Estimates for ideal, clean interfaces

Crystal & Method & Remark & W$_{sep}$ [J m-2] \\
\hline
film of tetragonal VNi$_{3}$(001) on hexagonal ScAl$_{3}$C$_{3}$(10$\bar{1}$0) & ML-predicted r2SCAN+rVV10 & this method failed a lab check: work of separation & 2.3 \\
film of cubic ZrO$_{2}$(111) on tetragonal YPO$_{4}$(100) & ML-predicted r2SCAN+rVV10 & - & 1.3 \\
film of cubic Mo$_{3}$Ga(110) on tetragonal TiSb$_{2}$(110) & ML-predicted r2SCAN+rVV10 & - & 3.6 \\
Cmcm ScSi(001) on Im-3m Nb(110) & ML-predicted r2SCAN+rVV10 & - & 3 \\
film of CrSi2-type NbGe$_{2}$(10$\bar{1}$0) on rhombohedral YOF(0001) & ML-predicted r2SCAN+rVV10 & this method failed a lab check: work of separation & 0.8 \\
film of orthorhombic Ru$_{5}$Si$_{3}$(110) on cubic AgCl(110) & ML-predicted r2SCAN+rVV10 & this method failed a lab check: work of separation & 1.9 \\
film of hexagonal Tc(10$\bar{1}$1) on monoclinic YNbO$_{4}$(010) & ML-predicted r2SCAN+rVV10 & this method failed a lab check: work of separation & 1.4 \\
film of 3C-Ag(111) on D03 Fe$_{3}$Si(110) & ML-predicted r2SCAN+rVV10 & - & 2.6 \\
Li(110) on Mo5Si3(101) (W5Si3 structure) & ML-predicted r2SCAN+rVV10 & this method has passed no lab check, and failed one on pairs that react & 2.2 \\
Fm-3m SrO(100) on Cmce Ta3I7(001) & ML-predicted r2SCAN+rVV10 & - & 0.3 \\
film of CaCu5-type ThIr$_{5}$(10$\bar{1}$0) on orthorhombic YAlO$_{3}$(001) & ML-predicted r2SCAN+rVV10 & this method failed a lab check: work of separation & 2.3 \\
Pa-3 CuS2(100) on I41/amd Sn(110) & ML-predicted r2SCAN+rVV10 & - & 0.7 \\
film of orthorhombic Zr$_{3}$AlN(001) on cubic Rb$_{2}$Se(110) & ML-predicted r2SCAN+rVV10 & this method failed a lab check: work of separation & 1 \\
Fm-3m ScS(100) on Fm-3m HoS(100) & ML-predicted r2SCAN+rVV10 & - & 1.7 \\
film of H-phase Ti$_{2}$AlN(0001) on tetragonal CuAu(110) & ML-predicted r2SCAN+rVV10 & - & 4.4 \\
film of cubic HfRu(110) on orthorhombic TiSi(001) & ML-predicted r2SCAN+rVV10 & - & 3.5 \\